Estimates for ideal, clean interfaces

crystal & theory & remark & result \\
\hline
P63/mmc Hf3Al3C5(0001) on Fm-3m Pt(110) & ML-r2SCAN+rVV10 & - & separation work 4.86 J/m^2 \\
P-3c1 Mg4Ta2O9(0001) on C2/m In2Ge2O7(010) & ML-r2SCAN+rVV10 & - & separation work 2.09 J/m^2 \\
TmMg(110) [Pm-3m] covered by TiAlN$_2$(001) [P4/mmm] [rock salt (100)] & ML-r2SCAN+rVV10 & - & separation work 2.25 J/m^2 \\
As$_2$S$_3$(010) [P2$_1$/c] covered by V$_3$B$_2$(201) [P4/mbm] & ML-r2SCAN+rVV10 & this method failed a lab check: work of separation & separation work 2.6 J/m^2 \\
ScB$_2$(11-20) [P6/mmm] covered by Sc$_3$InN(100) [Pm-3m] & ML-r2SCAN+rVV10 & - & separation work 2.9 J/m^2 \\
InP(111)B [F-43m] covered by Ta$_4$AlC$_3$(0001) [P6$_3$/mmc] & ML-r2SCAN+rVV10 & this method failed a lab check: work of separation & separation work 3.48 J/m^2 \\
KInTe$_2$(100) [I4/mcm] covered by GeSb$_2$Te$_4$(0001) [R-3m] & ML-r2SCAN+rVV10 & - & separation work 0.24 J/m^2 \\
Pb(001)/rutile-structured GeO$_2$(110) stack & ML-r2SCAN+rVV10 & this method failed a lab check: a work of adhesion's change between two substrates & ideal work of separation (W$_{sep}$) 0.69 J/m^2 \\
Sn(101) [I4$_1$/amd] covered by Mo$_3$Si(111) [Pm-3n] & ML-r2SCAN+rVV10 & - & separation work 3.12 J/m^2 \\
Co$_2$AlSi$_2$(0001) [P-3m1] covered by LaSn$_3$(111) [Pm-3m] & ML-r2SCAN+rVV10 & - & separation work 1.9 J/m^2 \\
Gd$_2$Sn$_2$O$_7$(110) [Fd-3m] covered by InGaAs$_2$(100) [P-4m2] [zincblende (110)] & ML-r2SCAN+rVV10 & - & separation work 0.68 J/m^2 \\
P63/mmc Co(10-10) on P21/c Ba2Bi2O5(100) & ML-r2SCAN+rVV10 & this method failed a lab check: work of separation & separation work 1.44 J/m^2 \\